1. LiH(100)/CdSnAs2(110) interface: ML-r2SCAN+rVV10 with HSE06 band edges barrier height for holes going from LiH to CdSnAs2 -1.2 eV
2. Ba2ZnV2O8 (P21/c), (010) surface, from the bulk band edges: ML-HSE06 valence band maximum below the vacuum level 7.6 eV
3. AlIn7As8 (F-43m), interstitial H atom (H_i): an ML model of the study of a defect (r2SCAN+rVV10, against HSE06's band edges) (remark: further charges may be stable) ΔH_f of the defect at E_F = E_VBM + E_g/2 in its most favorable growth limit 1.6 eV
4. Co2La3CrO8 (Cm): ML-r2SCAN+U electron band mass 1.6 m0
5. IrPb2Se6 (Pnnm): ML-r2SCAN estimated E_gap 0.0 eV
6. BiY0.75Al0.25O3/LaInO3 heterojunction on a (001) Ba0.5Pb0.5TiO3 substrate: an ML model of a dielectric-dependent hybrid + SOC (remark: this method failed a lab check) barrier height for electrons going from BiAl0.25Y0.75O3 to LaInO3 0.6 eV
7. MgSiSeO6 (P-31c): ML-r2SCAN (remark: without LO-TO splitting) highest Γ-point phonon frequency 820 cm^-1
8. AlInAu2O4 (P-3m1): ML-r2SCAN r2SCAN electronic dielectric constant 6.6
9. GaTiSbO6 (P312), neutral O vacancy, O-rich: ML-HSE06 ΔE_f 3.5 eV
10. amorphous Ti0.9Ta0.1O1.49N0.37 on GaN: ML-r2SCAN with hybrid band edges (remark: a learned potential made the glass; this method failed a lab check) conduction band offset (CBO, Ti0.9Ta0.1O1.49N0.37 relative to GaN) 0.3 eV
11. SnMgAg2S4 (I-4), Au dopant on a Mg site (Au_Mg), in the growth that favours it most: ML-r2SCAN with HSE06 band edges (remark: further charges may be stable) formation energy (E_F = E_g/2) 0.7 eV
12. Sr12Sc2Al12AgAu6 (P-4): ML-r2SCAN E_f -0.5 eV/atom
13. Ca9Mg5ZrP12Pd10 (C2/m): ML-r2SCAN compression modulus 88 GPa
14. amorphous Al0.64Si0.36OxNy (N/(N+O) = 0.17): ML-r2SCAN (remark: a learned potential made the glass) per-atom formation energy -2.7 eV/atom
15. Cu2SrGeSe4(100) (Ama2): an ML model of the study of adsorption in HSE06 (starting from r2SCAN's structures) E_ad of S using HSE06 0.5 eV
16. GeS(100) with a hexagonal Co(0001) overlayer: ML-r2SCAN+rVV10 with HSE06 band edges (remark: this method failed a lab check) Φ_Bn 0.6 eV
17. ML MoSSe (Se side down) contacted by Fe(110): ML-r2SCAN+rVV10 unrelaxed work of separation W_sep 1.4 J/m^2
18. Li2K2SiO4 (P-1), K–Li antisite pair, charge: 0: ML-r2SCAN swap energy ΔE_swap for two nearby atoms 2.0 eV
19. ZnNaKH4 (P2_1/c): ML-r2SCAN estimated E_gap 4.5 eV
20. Ge0.65625Si0.34375/Si0.71875Ge0.15625Sn0.125 heterojunction on a (001) Ge substrate: ML-HSE06 + SOC (remark: this method failed a lab check) barrier height for holes going from Si0.34375Ge0.65625 to Si0.71875Ge0.15625Sn0.125 0.1 eV
21. Zn2TeS (I-42d): an ML model of an optimally tuned hybrid with spin-orbit coupling estimated E_gap 2.8 eV
22. KCeS2 (Cmmm), at 300 K: ML-r2SCAN+rVV10 lattice thermal conductivity without isotope scattering 5 W/(m·K)
23. Al2Au10In (Fmmm): ML-r2SCAN plasma frequency 5.9 eV
24. SbPRhSe2O3 (P-1), missing O atom (v_O), in the growth that favours it most: ML-r2SCAN with HSE06 band edges (remark: further charges may be stable) formation energy (E_F = E_g/2) 1.2 eV
25. CsMo4Br11 (Pmma), Te on Br's site, in the growth that favours it most: ML-r2SCAN+rVV10 with HSE06 band edges (remark: further charges may be stable) formation energy (E_F = E_g/2) 0.6 eV
26. Ba3Mg3(TeO6)(PO4)2 (P321): ML-r2SCAN ε_s 9
27. Ni3Y(100) (Pm-3m): ML-RPBE DFT (RPBE) adsorption energy for N* -0.9 eV
28. AgMg(110)–TiO2(110) (rutile type) interface: ML-r2SCAN+rVV10 (remark: this method failed a lab check) ideal work of separation 1.7 J/m^2
29. Zn2Au2Cu5 (C2/m): ML-r2SCAN estimated E_gap 0.0 eV
30. sodium dodecaborate (Fm-3): ML-HSE06 estimated E_gap 6.9 eV
31. Ir3La8AsTe4 (R-3m): ML-r2SCAN+rVV10 E_f -1.4 eV/atom
32. I4/mmm VNi3(001) on P-4m2 AlGaAs2(001) [zincblende (100)]: ML-r2SCAN+rVV10 (remark: this method failed a lab check) ideal work of separation 2.8 J/m^2